Surrogate-model predictions

| crystal | method | remark | result |
|---|---|---|---|
| R-3m RbLaO2(0001) on Fm-3m Na2Se(110) | ML-r2SCAN+rVV10 | - | interface separation energy 0.2 J m-2 |
| orthorhombic diniobium carbide (011) with a MoSi2-type TaNi2(001) overlayer | ML-r2SCAN+rVV10 | - | interface separation energy 3.86 J m-2 |
| orthorhombic dicesium trisulfide (010) with a fcc silver(111) overlayer | ML-r2SCAN+rVV10 | this method failed a lab check: work of separation | interface separation energy 0.38 J m-2 |
| Be(0001) on Ti2N(110) (anti-rutile structure) | ML-r2SCAN+rVV10 | this method has passed no lab check, and failed one on pairs that react | work of interfacial separation per unit area 3.06 J m-2 |
| Pd(001) on Ta3N5(011) (pseudobrookite structure) | ML-r2SCAN+rVV10 | this method failed its lab check | work of interfacial separation per unit area 2.1 J m-2 |
| orthorhombic BaSiN2(010) with a tetragonal TiGa3(001) overlayer | ML-r2SCAN+rVV10 | this method failed a lab check: work of separation | interface separation energy 0.53 J m-2 |
| cubic lead selenide (110) with an orthorhombic Cu2SnTe3(010) overlayer | ML-r2SCAN+rVV10 | this method failed a lab check: work of separation | interface separation energy 0.71 J m-2 |
| C49-type titanium disilicide (010) with an AgMg(110) overlayer | ML-r2SCAN+rVV10 | this method has passed no lab check, and failed one on pairs that react | work of interfacial separation per unit area 2.07 J m-2 |
| P-6m2 MoC(10-10) on P6/mmm YSi2(11-20) | ML-r2SCAN+rVV10 | - | interface separation energy 2.78 J m-2 |
| rhombohedral copper aluminum oxide (11-20) with an α-Pa(110) overlayer | ML-r2SCAN+rVV10 | this method failed a lab check: work of separation | interface separation energy 2.37 J m-2 |
| cubic zinc aluminate (111) with a rhombohedral CaGa2As2(10-14) overlayer | ML-r2SCAN+rVV10 | - | interface separation energy 2.05 J m-2 |
| tetragonal strontium hydride bromide (001) with a cubic lead telluride (100) overlayer | ML-r2SCAN+rVV10 | - | interface separation energy 0.22 J m-2 |